# Estimates from a network trained on simulations (not calculations)

With ML-r²SCAN, we obtain for HgY4SbS8 (R3m) a hydrostatic bulk modulus of 56 GPa. With ML-r²SCAN+SOC, we obtain for C$_{19}$H$_{14}$AuP (P-1) a conduction spin splitting of 0.0 meV. With ML-r²SCAN+rVV10, we obtain for AgCuBaSb$_{2}$ (P4/nmm) a width of hyperbolic range of 0.347 eV. With ML-r²SCAN+rVV10, we obtain for Pt$_{3}$Si (10-1)/BaAu$_{2}$O$_{4}$ (101) an interface dipole of 1.05 eV. Calculations on CdCa$_{2}$Ge$_{3}$F$_{18}$ (R-3) (at 300 K) with ML-r²SCAN yield a median lifetime (heat carriers) of 2.56 ps. Calculations on SiPSe (Pnna) (at 300 K) with ML-r²SCAN+rVV10 yield a median speed (heat carriers) of 2.53 km/s. With ML-GGA-PBEsol, we obtain for AlMo$_{5}$N$_{4}$ (P6$_{3}$/mmc) a Young's modulus of 432 GPa. With ML-r²SCAN+U and HSE06, we obtain for Mg2AsO3(PO4) (Amm2) an electronic polarisability of 11.0 Å³ per formula unit. With ML-r²SCAN, we obtain for CuSc$_{2}$Ge$_{2}$ (C2/m) a states at the Fermi level of 0.479 per eV per atom. Calculations on BaB$_{2}$Mo$_{4}$S$_{16}$ (C2/c) with ML-r²SCAN yield a hole density of states mass of 5.0 m_e. Calculations on Co2Sb4SiSn (Amm2) with ML-r²SCAN yield an elastic constant (C33) of 173 GPa. Calculations on Cu2ScF6 (Cm) with ML-r²SCAN+U yield a resistivity times mean free path of 108 ×10⁻¹⁶ Ω m². With ML-r²SCAN+rVV10, we obtain for cadmium bromide (R-3m) (at 300 K) a lattice thermal conductivity in 100 nm grains of 1.44 W/(m K). With ML-r²SCAN shifted to the HSE06 gap, we obtain for Be$_{3}$Si$_{2}$B$_{6}$C$_{6}$ (P-1) an efficiency of an ideal solar cell 0.5 μm thick by direct absorption of 14.2 %. Calculations on Li(110) on HfSiO4(101) (zircon structure) with ML-r²SCAN+rVV10 (remark: this method failed a lab check) yield a work of adhesion (at most twice the metal's surface energy) of 1.20 J/m². Calculations on PtCaSr$_{3}$ (Cm) with ML-r²SCAN yield a states at Fermi level of 0.588 per eV per atom. With ML-r²SCAN+rVV10, we obtain for TiC$_{2}$O$_{2}$Si$_{2}$H$_{10}$Cl$_{2}$ (P-1) a vibrational free energy (1000 K) of -19 meV/atom. Calculations on PtNiGa (Pmmm) with ML-r²SCAN yield a states at the Fermi level of 0.436 per eV per atom. Calculations on Suzuki-type MgNa$_{6}$Br$_{8}$ with ML-r²SCAN+rVV10 shifted to the HSE06 gap yield a predicted onset above band gap of 0.011 eV. Calculations on P212121 BaSiO3(001) on Pm-3m CsPbF3(110) with ML-r²SCAN+rVV10 yield a shortest distance across of 2.38 Å. With ML-r²SCAN+U, we obtain for Fe$_{3}$TeP$_{6}$O$_{24}$ (R3) an elastic constant (C11) of 105 GPa. With ML-r²SCAN+rVV10, we obtain for LaCuO$_{3}$ (01-12)/Si (100), fit 3 an interface dipole of 1.20 eV. Calculations on RhPdIn$_{8}$Ca$_{2}$ (C2/c) with ML-r²SCAN yield a resistivity times mean free path of 19.8 ×10⁻¹⁶ Ω m². With ML-r²SCAN, we obtain for Sc$_{4}$CNS$_{2}$ (P2/m) an elastic constant (C11) of 278 GPa.